Approximate values: calculated results with some random noise added.

Density functional theory with approximate PBE0 puts the (2+/+) defect level above the top of the valence band for B on Mg's site next to F on O's site in MgO (Fm-3m) (remark: B_Mg–F_O can rearrange into a lower defect) at 5.8 eV.
With exchange and correlation described by approximate DFT-r2SCAN, the E_mig within the (0 0 1) plane for Ni_i migration in LiO3Ta (R3c, No. 161, rhombohedral, q = 0) is 0.85 eV.
The table lists the approximate r²SCAN+rVV10 with HSE06 band edges band offset VBM(PtSe2) − VBM(phosphorene) for monolayer phosphorene stacked on monolayer PtSe2 (remark: this method failed a lab check: barrier for holes) as 0.06 eV.
For a system consisting of Na migration by the interstitial mechanism in InGaZnO4 (P2/m, ordered crystalline, charge +1), the approximate DFT-HSE06 migration barrier Em in the [0 1 0] direction is 0.57 eV.
Modelling Ta2B on diamond(001) (remark: this method failed its lab check) with approximate r²SCAN with HSE06 band edges, one finds that the hole barrier height is 1.0 eV.
The approximate DFT-HSE06 prediction for the (0/2-) defect level above the top of the valence band of the oxygen–aluminum complex (O_N–Al_Si) in β-N4Si3 (P63/m, No. 176) (remark: the host may rearrange around Al_Si–O_N(-2)) is 4.5 eV.
With approximate DFT-HSE06, the 3D migration energy barrier Em for F_i migration in Si (Fd-3m, No. 227, diamond-cubic, q = +1) (remark: At the lowest form or the saddle a carrier is only weakly bound, and spreads over much of the supercell) is about 1.93 eV.
The approximate DFT-r2SCAN functional places the E_mig within the (0 0 1) plane for Mg_i migration in BN (P63/mmc, No. 194, hexagonal, q = +2) at 1.62 eV.
Approximate DFT-r2SCAN puts the energy of the highest-lying transition state in which the impurity atom moves for vacancy-mediated hafnium diffusion on the aluminum sublattice in AlN (P63mc, No. 186, wurtzite, q = -2) at about 1.1 eV.
For the electron barrier height of a Fe (110) coating on Si3N4 (0001) (α-silicon nitride type), approximate r²SCAN+rVV10 with HSE06 band edges yields about 3.4 eV.
Turning to the lanthanum–fluorine complex (La_Zr–F_O) in monoclinic O2Zr (P21/c, No. 14), the approximate DFT-HSE06 binding energy ((F_O-La_Zr)^{+} from F_O^{+} + La_Zr^{0}, isolated defects minus complex) amounts to about 0.54 eV.
For the yttrium–silicon complex (Y_Hf–Si_Hf) in hafnon (HfO4Si), the (-/2-) defect level below the bottom of the conduction band expected from approximate DFT-HSE06 is 2.43 eV.
In this work, the E_seg (relative to bulk GaSb) for the InAs/GaSb(001) heterojunction with an interfacial Mg_Ga defect (1.33×10¹⁴ per cm²) at the approximate DFT-HSE06 level is about -0.1 eV.
In the approximate DFT-HSE06 description of the tin–beryllium complex (Sn_C–Be_C) in diamond (C), the binding energy (neutral defects, isolated defects minus complex) is 6.19 eV.
For copper in tungsten at 450 K, the approximate DFT-r2SCAN minimum segregation energy is about -1.6 eV.
The segregation energy with respect to a bulk site obtained with approximate r²SCAN (VASP, relaxed) for Ga for Si in plane 4 (site 1, with 1 Ge and 3 Si as neighbours) at a contact of amorphous Ti0.50(Si,Ge)0.50 on Si0.5Ge0.5, sample 3 is about 0.26 eV.
At the approximate PBE0 level, the (6+/5+) defect level above the top of the valence band for the phosphorus–nitrogen complex (P_Si–N_O) in O4SiZr (I41/amd, No. 141) (remark: N_O–P_Si(+6) may not be converged; N_O–P_Si(+5) may not be converged; the host may rearrange around N_O–P_Si(+5)) is 0.38 eV.
